Estimated by a model fitted to DFT

4H-SiC, complex of Ga at a site normally held by C and Sc at a site normally held by C at nearest-neighbour separation by ML-HSE06 (remark: shallow levels aren't counted) → +3/+2 level, VBM-referenced 0.11 eV